{"formula": "C16H13NO5S2Se", "sg": "P21, no. 4", "xc": "ML-r²SCAN+rVV10", "estimated band gap [eV]": 2.99}
{"formula": "non-crystalline BO1.054N0.297", "xc": "ML-r2SCAN meta-GGA", "remark": "a learned potential made the glass", "static dielectric constant": 3.96}
{"formula": "TaCuGa2", "sg": "P4/mmm", "xc": "ML-r2SCAN meta-GGA", "energy of formation [eV per atom]": -0.17}
{"formula": "Cs2InCrCl6", "sg": "Fm-3m", "xc": "ML-r²SCAN+U+rVV10", "mean electron mass [electron masses]": 2.59}
{"formula": "Ba2NF", "sg": "R-3m", "xc": "ML-HSE06 hybrid DFT", "estimated band gap [eV]": 1.86}
{"formula": "Sr3Ag3In8", "sg": "Immm", "case": "(114) surface", "xc": "ML-r2SCAN meta-GGA", "work function [eV]": 3.65}
{"formula": "GeBi4Ir4Ru3O15", "sg": "Cmcm, no. 63", "xc": "ML-DFT (PBEsol)", "resistivity at 300 K [μΩ cm]": 42.2}
{"formula": "Fe8Ba6S15 (110) surface", "sg": "I4/m, no. 87", "xc": "ML-r2SCAN meta-GGA", "surface energy [J/m²]": 0.50}
{"formula": "MoCsAsPO8", "sg": "P4mm, no. 99", "xc": "ML-r²SCAN+U", "hole mass [m_e]": 5.7}
{"formula": "Au2PdNiCoCrS8", "sg": "P4mm, no. 99", "xc": "ML-r²SCAN+rVV10", "shear modulus [GPa]": 25.4}
{"formula": "PbTi0.25Ge0.75O3/lead titanate interface on a (001) NaNbO3 substrate", "xc": "an ML model of a dielectric-dependent hybrid + spin-orbit coupling", "remark": "this method failed a lab check", "electron barrier from the first layer into the second [eV]": -0.10}
{"formula": "ScIr in contact with InGaP2(110)", "xc": "ML-r²SCAN with HSE06 band edges", "remark": "this method failed a lab check", "electron barrier [eV]": 0.66}